{"compound": "TbAsO2Cl2", "space_group": "P4/nmm", "system": "(103)-oriented surface", "method": "ML-r²SCAN+rVV10", "remark": "4f levels left out", "E_vac − E_VBM [eV]": 6.56}